{"compound": "Zn₂MoO₄(TeO₃)", "space_group": "P2₁", "system": "interstitial O (Oᵢ), growth conditions giving the lowest defect formation energy", "method": "ML-r²SCAN with HSE06 band edges", "remark": "further charges may be stable", "formation energy with the Fermi level at midgap [eV]": 2.20}
{"compound": "DyYScGaO₆", "space_group": "C2/m", "system": "interstitial Y (Yᵢ), growth conditions giving the lowest defect formation energy", "method": "ML-r²SCAN with HSE06 band edges", "remark": "further charges may be stable", "formation energy with the Fermi level at midgap [eV]": 4.95}
{"compound": "YAsO4", "space_group": "Cmcm", "system": "Zr on Y's site, in the growth that favours it most", "method": "ML-r²SCAN with HSE06 band edges", "remark": "further charges may be stable", "formation energy with the Fermi level at midgap [eV]": 0.59}
{"compound": "Ga₂SiS", "space_group": "I-42d", "system": "substitutional Mg impurity at the Ga site (Mg_Ga), growth conditions giving the lowest defect formation energy", "method": "ML-r²SCAN with HSE06 band edges", "remark": "further charges may be stable", "formation energy with the Fermi level at midgap [eV]": 1.79}
{"compound": "Ba₃ScBi₃", "space_group": "Cmce", "system": "substitutional vanadium impurity at the Sc site", "method": "an ML model of the study of a defect (r²SCAN+rVV10, against HSE06's band edges)", "remark": "further charges may be stable", "defect formation enthalpy at mid-gap E_F under the growth conditions most favourable to the defect [eV]": 0.92}
{"compound": "MnGeO₃", "space_group": "Pm-3m", "system": "vacant O site (Va_O)", "method": "an ML model of the study of a defect (r²SCAN, against HSE06's band edges)", "remark": "further charges may be stable", "defect formation enthalpy at mid-gap E_F under the growth conditions most favourable to the defect [eV]": 0.35}
{"compound": "ScTaO₄", "space_group": "C2", "system": "substitutional Ga impurity at the Sc site (Ga_Sc)", "method": "an ML model of the study of a defect (r²SCAN+rVV10, against HSE06's band edges)", "remark": "further charges may be stable", "defect formation enthalpy at mid-gap E_F under the growth conditions most favourable to the defect [eV]": 0.52}
{"compound": "Ba₅Pt₂O₉", "space_group": "P321", "system": "substitutional Ti impurity at the Ba site (Ti_Ba), growth conditions giving the lowest defect formation energy", "method": "ML-r²SCAN with HSE06 band edges", "remark": "further charges may be stable", "formation energy with the Fermi level at midgap [eV]": 3.81}
{"compound": "beta-Li₃BN₂", "system": "substitutional Si impurity at the N site (Si_N), growth conditions giving the lowest defect formation energy", "method": "ML-r²SCAN with HSE06 band edges", "remark": "further charges may be stable", "formation energy with the Fermi level at midgap [eV]": 3.43}
{"compound": "C₁₂H₁₈", "space_group": "R-3", "system": "interstitial Cl (Clᵢ)", "method": "an ML model of the study of a defect (r²SCAN, against HSE06's band edges)", "remark": "further charges may be stable", "defect formation enthalpy at mid-gap E_F under the growth conditions most favourable to the defect [eV]": 3.11}
{"compound": "high-temperature BaGeO₃", "system": "substitutional La impurity at the Ba site (La_Ba), growth conditions giving the lowest defect formation energy", "method": "ML-r²SCAN with HSE06 band edges", "remark": "further charges may be stable", "formation energy with the Fermi level at midgap [eV]": -0.53}
{"compound": "Mg2CdZnS4", "space_group": "I-42m", "system": "In on Cd's site, in the growth that favours it most", "method": "ML-r²SCAN with HSE06 band edges", "remark": "further charges may be stable", "formation energy with the Fermi level at midgap [eV]": -0.27}
{"compound": "Ca₂MnAs₂", "space_group": "C2/m", "system": "vacant Ca site (Va_Ca), growth conditions giving the lowest defect formation energy", "method": "ML-r²SCAN+rVV10 with HSE06 band edges", "remark": "further charges may be stable", "formation energy with the Fermi level at midgap [eV]": 1.08}
{"compound": "B₂MoO₆", "space_group": "P4₂/mnm", "system": "substitutional F impurity at the O site (F_O), growth conditions giving the lowest defect formation energy", "method": "ML-r²SCAN with HSE06 band edges", "remark": "further charges may be stable", "formation energy with the Fermi level at midgap [eV]": -0.70}
{"compound": "AgMg₂GaTe₄", "space_group": "I-42m", "system": "substitutional Si impurity at the Ga site (Si_Ga)", "method": "an ML model of the study of a defect (r²SCAN+rVV10, against HSE06's band edges)", "remark": "further charges may be stable", "defect formation enthalpy at mid-gap E_F under the growth conditions most favourable to the defect [eV]": 0.69}
{"compound": "ScPtSb", "space_group": "F-43m", "system": "interstitial H (Hᵢ), growth conditions giving the lowest defect formation energy", "method": "ML-r²SCAN with HSE06 band edges", "remark": "further charges may be stable", "formation energy with the Fermi level at midgap [eV]": 1.71}
{"compound": "MgSiS₃", "space_group": "C2/c", "system": "interstitial S (Sᵢ), growth conditions giving the lowest defect formation energy", "method": "ML-r²SCAN with HSE06 band edges", "remark": "further charges may be stable", "formation energy with the Fermi level at midgap [eV]": 1.51}
{"compound": "RbNdTe₂", "space_group": "R-3m", "system": "substitutional F impurity at the Te site (F_Te), growth conditions giving the lowest defect formation energy", "method": "ML-r²SCAN+rVV10 with HSE06 band edges", "remark": "further charges may be stable", "formation energy with the Fermi level at midgap [eV]": 0.44}
{"compound": "BaTe₂O₆", "space_group": "Cmcm", "system": "substitutional N impurity at the O site (N_O), growth conditions giving the lowest defect formation energy", "method": "ML-r²SCAN with HSE06 band edges", "remark": "further charges may be stable", "formation energy with the Fermi level at midgap [eV]": 3.93}
{"compound": "Ag2SnSSe2", "space_group": "Cmc21", "system": "Sn on Ag's site, in the growth that favours it most", "method": "ML-r²SCAN+rVV10 with HSE06 band edges", "remark": "further charges may be stable", "formation energy with the Fermi level at midgap [eV]": 0.80}
{"compound": "Sb2Te3", "space_group": "R-3m", "system": "interstitial H, in the growth that favours it most", "method": "ML-r²SCAN+rVV10 with HSE06 band edges", "remark": "further charges may be stable", "formation energy with the Fermi level at midgap [eV]": 1.67}
{"compound": "NaMg4P3", "space_group": "R-3m", "system": "holmium on the sodium site, growth conditions giving the lowest defect formation energy", "method": "ML-r²SCAN with HSE06 band edges", "remark": "further charges may be stable", "formation energy with the Fermi level at midgap [eV]": -0.15}
{"compound": "Cu₂MgGeTe₄", "space_group": "I-42m", "system": "Cu antisite on the Mg site (Cu_Mg), growth conditions giving the lowest defect formation energy", "method": "ML-r²SCAN+rVV10 with HSE06 band edges", "remark": "further charges may be stable", "formation energy with the Fermi level at midgap [eV]": -0.02}
{"compound": "Ag₂Ga₂SO₃", "space_group": "C2", "system": "substitutional Fe impurity at the Ga site (Fe_Ga), growth conditions giving the lowest defect formation energy", "method": "ML-r²SCAN+rVV10 with HSE06 band edges", "remark": "further charges may be stable", "formation energy with the Fermi level at midgap [eV]": 0.42}
{"compound": "Sr₂NbN₃", "space_group": "C2/c", "system": "substitutional C impurity at the N site (C_N), growth conditions giving the lowest defect formation energy", "method": "ML-r²SCAN with HSE06 band edges", "remark": "further charges may be stable", "formation energy with the Fermi level at midgap [eV]": 1.19}
{"compound": "ordered MoSe₀.₅S₁.₅", "space_group": "P3m1", "system": "substitutional O impurity at the S site (O_S), growth conditions giving the lowest defect formation energy", "method": "ML-r²SCAN+rVV10 with HSE06 band edges", "remark": "further charges may be stable", "formation energy with the Fermi level at midgap [eV]": 0.55}
{"compound": "CaO", "space_group": "Fm-3m", "system": "Sc on Ca's site, in the growth that favours it most", "method": "ML-r²SCAN with HSE06 band edges", "remark": "further charges may be stable", "formation energy with the Fermi level at midgap [eV]": -1.52}
{"compound": "SrSi₇P₁₀", "space_group": "P1", "system": "substitutional S impurity at the P site (S_P), growth conditions giving the lowest defect formation energy", "method": "ML-r²SCAN with HSE06 band edges", "remark": "further charges may be stable", "formation energy with the Fermi level at midgap [eV]": 0.30}
{"compound": "MgSnSb₂", "space_group": "I-42d", "system": "interstitial Ru (Ruᵢ), growth conditions giving the lowest defect formation energy", "method": "ML-r²SCAN+rVV10 with HSE06 band edges", "remark": "further charges may be stable", "formation energy with the Fermi level at midgap [eV]": 3.09}
{"compound": "NaAuF₄", "space_group": "C2/c", "system": "substitutional S impurity at the F site (S_F), growth conditions giving the lowest defect formation energy", "method": "ML-r²SCAN with HSE06 band edges", "remark": "further charges may be stable", "formation energy with the Fermi level at midgap [eV]": 5.40}
{"compound": "Ba₆ZrO₈", "space_group": "Fm-3m", "system": "interstitial Zr (Zrᵢ), growth conditions giving the lowest defect formation energy", "method": "ML-r²SCAN with HSE06 band edges", "remark": "further charges may be stable", "formation energy with the Fermi level at midgap [eV]": -2.47}
{"compound": "huntite CaMg₃(CO₃)₄", "system": "substitutional Al impurity at the Mg site (Al_Mg), growth conditions giving the lowest defect formation energy", "method": "ML-r²SCAN with HSE06 band edges", "remark": "further charges may be stable", "formation energy with the Fermi level at midgap [eV]": 0.88}